Machine-learning estimates, not calculations

ML-predicted r²SCAN+rVV10 run on Fm-3m Co(100) on P63/mmc SrCuAs(0001) (remark: this method failed a lab check: work of separation) finished: work of separation W_sep = 0.9 J m⁻²
ML-predicted r²SCAN+rVV10 run on P63/mmc Zr(10-11) on Pnma YScO3(001) (remark: this method failed a lab check: work of separation) finished: work of separation W_sep = 2.4 J m⁻²
ML-predicted r²SCAN+rVV10 run on L12 NbRh₃ (100)/tetragonal Ta₂Se (001) interface finished: work of separation W_sep = 1.7 J m⁻²
ML-predicted r²SCAN+rVV10 run on Pb (001)/SiO₂ (101) (α-cristobalite structure) interface (remark: this method failed a lab check: a work of adhesion's change between two substrates) finished: work of separation W_sep = 0.2 J m⁻²
ML-predicted r²SCAN+rVV10 run on body-centered tetragonal In (110)/monoclinic TaAs₂ (201̄) interface finished: work of separation W_sep = 1.5 J m⁻²
ML-predicted r²SCAN+rVV10 run on hexagonal Ru (101̄0)/hexagonal PtSn (101̄1) interface finished: work of separation W_sep = 3.4 J m⁻²
ML-predicted r²SCAN+rVV10 run on Zr (0001)/HfO₂ (100) (polar orthorhombic hafnia structure) interface (remark: this method failed a lab check: a work of adhesion's change between two substrates) finished: work of separation W_sep = 2.5 J m⁻²
ML-predicted r²SCAN+rVV10 run on P63/mmc PtSb(10-10) on Fm-3m La(111) finished: work of separation W_sep = 2.5 J m⁻²
ML-predicted r²SCAN+rVV10 run on tetragonal NbAs (001)/cubic CaS (100) interface (remark: this method failed a lab check: work of separation) finished: work of separation W_sep = 1 J m⁻²
ML-predicted r²SCAN+rVV10 run on perovskite PrScO₃ (001)/cubic SiGe (110) interface finished: work of separation W_sep = 1.7 J m⁻²
ML-predicted r²SCAN+rVV10 run on bcc Nb (110)/rhombohedral TlSbTe₂ (112̄0) interface (remark: this method failed a lab check: work of separation) finished: work of separation W_sep = 2.1 J m⁻²
ML-predicted r²SCAN+rVV10 run on CrB-type NiB (010)/rhombohedral Ni₃S₂ (101̄1) interface finished: work of separation W_sep = 2 J m⁻²
ML-predicted r²SCAN+rVV10 run on Fm-3m YSe(100) on Pm-3m ThRh3(100) finished: work of separation W_sep = 3.1 J m⁻²
ML-predicted r²SCAN+rVV10 run on hexagonal PtSb (101̄0)/tetragonal YSi₂ (001) interface finished: work of separation W_sep = 1.4 J m⁻²
ML-predicted r²SCAN+rVV10 run on tetragonal MnGa (001)/CrB-type NiB (111) interface finished: work of separation W_sep = 3.8 J m⁻²
ML-predicted r²SCAN+rVV10 run on L12 NbIr₃ (100)/tetragonal YSi₂ (103) interface finished: work of separation W_sep = 5.4 J m⁻²